Surrogate-model predictions

Ru<sub>7</sub>B<sub>3</sub>(10-10) [P6<sub>3</sub>mc] deposited on YbIn(100) [Pm-3m] / ML-r2SCAN+rVV10 / work of separation 3.2 J/m²
I41/amd Mo2N(100) on Pm-3m Ti3AlN(100) / ML-r2SCAN+rVV10 / work of separation 4.73 J/m²
Fe(110) on a W5Si3-type W<sub>5</sub>Si<sub>3</sub>(101) substrate / ML-r2SCAN+rVV10 (remark: this method has passed no lab check, and failed one on pairs that react) / work of separation 4.61 J/m²
Cs(100) [Im-3m] deposited on Hf(10-11) [P6<sub>3</sub>/mmc] / ML-r2SCAN+rVV10 / work of separation 0.81 J/m²
Fe<sub>3</sub>Si(110) [Fm-3m] deposited on Ir<sub>3</sub>Si(110) [I4/mcm] / ML-r2SCAN+rVV10 / work of separation 5.1 J/m²
Pm-3m Sc3InN(100) on Pmmn Cu3Sn(021) / ML-r2SCAN+rVV10 / work of separation 2.5 J/m²
P63/mmc Sr(10-11) on P4/mmm SrNb4O6(001) / ML-r2SCAN+rVV10 / work of separation 2.05 J/m²
rhombohedral RbLaS₂(0001)/rhombohedral Ga₂O₃(0001) / ML-r2SCAN+rVV10 / work of separation 0.48 J/m²
YRh<sub>2</sub>(111) [Fd-3m] deposited on Nb<sub>3</sub>B<sub>2</sub>(111) [P4/mbm] / ML-r2SCAN+rVV10 / work of separation 3.93 J/m²
NbB<sub>2</sub>(10-11) [P6/mmm] deposited on Si(110) [Fd-3m] / ML-r2SCAN+rVV10 (remark: this method failed a lab check: work of separation) / work of separation 2.4 J/m²
Fm-3m ZrC(100) on P6222 NbGe2(10-10) / ML-r2SCAN+rVV10 / work of separation 2.41 J/m²
SrO(100) [Fm-3m] deposited on Ba<sub>2</sub>NF(10-14) [R-3m] / ML-r2SCAN+rVV10 / work of separation 0.51 J/m²
C(0001) [P6<sub>3</sub>/mmc] deposited on Ir(111) [Fm-3m] / ML-r2SCAN+rVV10 / work of separation 0.61 J/m²
Fm-3m Ir(100) on P4/nmm BiOCl(001) / ML-r2SCAN+rVV10 (remark: this method failed a lab check: work of separation) / work of separation 0.88 J/m²
Au(111) on a rock salt-type KBr(001) substrate / ML-r2SCAN+rVV10 (remark: this method failed a lab check: a work of adhesion's change between two substrates) / work of separation 0.48 J/m²
Pb(111) on a rutile-type MgF<sub>2</sub>(100) substrate / ML-r2SCAN+rVV10 (remark: this method failed a lab check: a work of adhesion's change between two substrates) / work of separation 0.29 J/m²
Pd(111) [Fm-3m] deposited on AgScSe<sub>2</sub>(10-12) [P-3m1] / ML-r2SCAN+rVV10 (remark: this method failed a lab check: work of separation) / work of separation 1.91 J/m²
P42/mnm RuIn3(101) on P-4m2 InGaP2(100) [zincblende (110)] / ML-r2SCAN+rVV10 / work of separation 1.52 J/m²
Cmcm YGe3(010) on F-43m CdS(110) / ML-r2SCAN+rVV10 (remark: this method failed a lab check: work of separation) / work of separation 1.43 J/m²
Rh(111) [Fm-3m] deposited on BaZnO<sub>2</sub>(0001) [P3<sub>1</sub>21] / ML-r2SCAN+rVV10 (remark: this method failed a lab check: work of separation) / work of separation 1.12 J/m²
SiO<sub>2</sub>(10-10) [P3<sub>2</sub>21] deposited on Li<sub>2</sub>O(111) [Fm-3m] / ML-r2SCAN+rVV10 / work of separation 2.45 J/m²
PaN(111) [Fm-3m] deposited on KLaS<sub>2</sub>(10-14) [R-3m] / ML-r2SCAN+rVV10 (remark: this method failed a lab check: work of separation) / work of separation 1.23 J/m²
Pnnm PtGe2(110) on P4/nmm LaOF(100) / ML-r2SCAN+rVV10 (remark: this method failed a lab check: work of separation) / work of separation 1 J/m²
SrPd<sub>2</sub>(100) [Fd-3m] deposited on Mg<sub>2</sub>NF(001) [I4<sub>1</sub>/amd] / ML-r2SCAN+rVV10 (remark: this method failed a lab check: work of separation) / work of separation 1.2 J/m²
B(10-11) [R-3m] deposited on La<sub>4</sub>O<sub>4</sub>Se<sub>3</sub>(100) [Amm2] / ML-r2SCAN+rVV10 / work of separation 1.4 J/m²
YB<sub>12</sub>(110) [Fm-3m] deposited on Ag<sub>2</sub>O(110) [Pn-3m] / ML-r2SCAN+rVV10 (remark: this method failed a lab check: work of separation) / work of separation 2.52 J/m²
Ag(110) [Fm-3m] deposited on Co<sub>2</sub>B(110) [I4/mcm] / ML-r2SCAN+rVV10 / work of separation 2.78 J/m²
Zn(0001) [P6<sub>3</sub>/mmc] deposited on CuBr(110) [F-43m] / ML-r2SCAN+rVV10 (remark: this method failed a lab check: work of separation) / work of separation 0.6 J/m²
R3m NiS(02-21) on Fm-3m Co2FeSi(111) / ML-r2SCAN+rVV10 / work of separation 3.32 J/m²
Zn(0001) [P6<sub>3</sub>/mmc] deposited on TaAs<sub>2</sub>(20-1) [C2/m] / ML-r2SCAN+rVV10 / work of separation 1.38 J/m²
Ti<sub>3</sub>Al(0001) [P6<sub>3</sub>/mmc] deposited on TaSb<sub>2</sub>(001) [C2/m] / ML-r2SCAN+rVV10 / work of separation 3.68 J/m²
HoTe(100) [Fm-3m] deposited on 4H SiC(10-10) / ML-r2SCAN+rVV10 (remark: this method failed a lab check: work of separation) / work of separation 1.96 J/m²